Estimates, from a fitted model

Columns: ML-estimated energy gap [electron volts]; ML-estimated bulk modulus [gigapascals]; ML-estimated enthalpy of formation from the elements [eV per atom]; ML-estimated linear thermal expansion coefficient [10⁻⁶/K]; ML-estimated shear modulus [GPa]
AgLaSeO, 2.3 73 -2.19 14.1 34.4
Ba0.22Sr0.78ZrO3, 5.3 152 -3.68 7.9 93
Ca2La2Nb2N2O7, 2.5 128 -2.93 10.2 72
Ba0.9Eu0.1Fe1.79Se3, 0.35 31.0 -1.05 15.0 15.1
SrZr(SiO3)3, 6.6 117 -3.36 2.5 56
B0.8Ga0.2As, 1.8 124 -0.13 4.7 100
RbBa0.05Sr0.95F3, 10.1 41.3 -3.67 22.6 20.9
Na0.2Li1.8SnTeO6, 4.0 109 -1.81 14.4 67
ordered MgTe0.5Se0.5, 3.5 46.3 -1.27 4.7 14.4
Na0.8Cs0.2SnP, 1.0 33.8 -0.40 18.0 20.4
Sr0.96Ba0.04PbO3, 1.8 125 -1.98 10.7 53
PH3CO3F6, 8.4 11.6 -1.94 33.9 6.9
EuIn2O4, 2.2 151 -2.38 9.5 62
Ti2PO5, 1.5 107 -2.99 9.4 61
Sm2HgO4, 3.4 113 -2.85 9.2 40.1
Cs2SeBr4I2, 1.8 13.2 -0.98 44.2 6.5
Tl2Sn3BiAsSe8, 0.9 27.9 -0.37 15.9 13.2
Ga0.95In0.05As, 1.3 72 -0.40 6.3 44.4
LiSe, 1.5 27.5 -1.04 26.5 16.2
CeF4N8O6, 3.5 12.3 -0.83 26.2 7.6
Ce0.73Gd0.27O1.925, 3.2 189 -3.81 11.2 80
Ba2YAg5Se6, 1.5 48.2 -1.14 16.0 21.1
Sr0.07Sc2.93O4, 5.3 187 -3.87 9.7 91
Ge4BrCl3O4, 4.1 16.6 -1.37 21.8 11.3
FeIr2Se4, 0.56 91 -0.36 10.9 39.0
Cr0.96Bi0.04Cl3, 2.1 21.0 -1.40 21.5 14.4
Ba3Y2(PS4)4, 3.4 32.9 -1.39 13.7 17.0
Rb2SeI6, 1.3 13.6 -0.72 43.2 5.8
GdCaAsO, 1.8 76 -2.50 12.8 43.8
Cu2Zn0.25Cd0.75GeS4 (space group I-4), 2.0 78 -0.54 9.1 29.8
CsBiSe1.6O0.4, 1.1 22.4 -0.90 25.4 11.1
Mg0.05Ni0.97O2, 1.0 83 -0.85 9.8 49.1